According to ML-r2SCAN+rVV10 with HSE06 band edges, the SrNb2O6(011) [P21/c]/ZrO2(210) [Pca21] interface has an electron barrier from ZrO2 into SrNb2O6 of -1.2 eV. At the ML-r2SCAN+rVV10 with HSE06 band edges level, the BaZrO3(100) [Pm-3m]/BaTiO3(110) [P4mm] interface shows an electron barrier from BaTiO3 into BaZrO3 of 1.6 eV. According to ML-r2SCAN+rVV10 with HSE06 band edges, the Mg2Si(110) [Fm-3m]/HfO2(210) [Pca21] interface has an electron barrier from HfO2 into Mg2Si of -1.1 eV. At the ML-r2SCAN+rVV10 with HSE06 band edges level, the As2Te3(001) [C2/m]/MgF2(100) [P42/mnm] interface shows an electron barrier from MgF2 into As2Te3 of -2.4 eV. At the ML-r2SCAN+rVV10 with HSE06 band edges level, the KBr(100) [Fm-3m]/PbSe(111) [Fm-3m] interface shows an electron barrier from PbSe into KBr of 2.3 eV. According to ML-r2SCAN+rVV10 with HSE06 band edges, the BaO(100) [Fm-3m]/CsS(101) [Immm] interface, fit 2 has an electron barrier from CsS into BaO of 0.5 eV. At the ML-r2SCAN+rVV10 with HSE06 band edges level, the MoTe2(0001) [P63/mmc]/MgSiN2(100) [Pna21] interface shows an electron barrier from MgSiN2 into MoTe2 of -3.3 eV. According to ML-r2SCAN+rVV10 with HSE06 band edges, the BaO(100) [Fm-3m]/HfO2(001) [P42/nmc] interface, fit 3 has an electron barrier from HfO2 into BaO of 0.0 eV. According to ML-r2SCAN+rVV10 with HSE06 band edges, the Na3PaF8(112) [I4/mmm]/Ge(111) [Fd-3m] interface has an electron barrier from Ge into Na3PaF8 of 0.3 eV. According to ML-r2SCAN+rVV10 with HSE06 band edges, R-3m NaErS2(10-14) on P42/mnm MgTa2O6(100) (remark: 4f levels left out) has an electron barrier from MgTa2O6 into NaErS2 of 1.0 eV. At the ML-r2SCAN+rVV10 with HSE06 band edges level, the MgF2(100) [P42/mnm]/BaZrO3(100) [Pm-3m] interface shows an electron barrier from BaZrO3 into MgF2 of 1.6 eV. According to ML-r2SCAN+rVV10 with HSE06 band edges, the BaF2(111) [Fm-3m]/Sr2Sn(001) [Pnma] interface has an electron barrier from Sr2Sn into BaF2 of 1.1 eV. At the ML-r2SCAN+rVV10 with HSE06 band edges level, the BeF2(10-11) [P3121]/BaHI(001) [P4/nmm] interface shows an electron barrier from BaHI into BeF2 of 1.6 eV. At the ML-r2SCAN+rVV10 with HSE06 band edges level, the MgF2(101) [P42/mnm]/RbLuSe2(10-14) [R-3m] interface shows an electron barrier from RbLuSe2 into MgF2 of 1.5 eV. According to ML-r2SCAN+rVV10 with HSE06 band edges, P-3m1 MgBe2N2(0001) on P63mc ZnO(10-10) has an electron barrier from ZnO into MgBe2N2 of 4.1 eV. According to ML-r2SCAN+rVV10 with HSE06 band edges, the PbF2(111) [Fm-3m]/BeTe(110) [F-43m] interface has an electron barrier from BeTe into PbF2 of -0.2 eV. According to ML-r2SCAN+rVV10 with HSE06 band edges, the Ba3P14(011) [P21/c]/AlF3(10-14) [R-3c] interface has an electron barrier from AlF3 into Ba3P14 of -1.7 eV. At the ML-r2SCAN+rVV10 with HSE06 band edges level, the Si(100) [Fd-3m]/KLaO2(10-14) [R-3m] interface, fit 2 shows an electron barrier from KLaO2 into Si of -1.2 eV. At the ML-r2SCAN+rVV10 with HSE06 band edges level, the Si3N4(10-10) [P31c]/PbTiO3(110) [Pm-3m] interface shows an electron barrier from PbTiO3 into Si3N4 of 4.4 eV. At the ML-r2SCAN+rVV10 with HSE06 band edges level, the PrOBr(001) [P4/nmm]/SiSe2(100) [Ibam] interface (remark: 4f levels left out) shows an electron barrier from SiSe2 into PrOBr of 1.4 eV. At the ML-r2SCAN+rVV10 with HSE06 band edges level, the ScF3(100) [Pm-3m]/AgCl(110) [Fm-3m] interface shows an electron barrier from AgCl into ScF3 of 2.4 eV. At the ML-r2SCAN+rVV10 with HSE06 band edges level, the GeO2(10-10) [P3121]/BeO(10-10) [P63mc] interface shows an electron barrier from BeO into GeO2 of -4.2 eV. According to ML-r2SCAN+rVV10 with HSE06 band edges, R-3c AlF3(10-14) on Fm-3m AgCl(110) has an electron barrier from AgCl into AlF3 of 3.3 eV. At the ML-r2SCAN+rVV10 with HSE06 band edges level, R-3m KSmS2(10-14) on P63/mmc WSe2(0001) (remark: 4f levels left out) shows an electron barrier from WSe2 into KSmS2 of 1.3 eV.